Formula & Space group & Functional & Remark & Minimum lattice thermal conductivity [W/(m K)] \\
\hline
Y4Li2InBi & R-3m & ML-r2SCAN & probably metallic, and in good metals electrons carry most of the heat & 0.542 \\
NaNb2InCu4S8 & Ama2, #40 & ML-r2SCAN & - & 0.563 \\